Task: estimate the ML-r²SCAN+rVV10 result for amorphous Ti72Si19Fe9 oxide (remark: a learned potential made the glass).
Answer: formation energy -3.1 eV atom⁻¹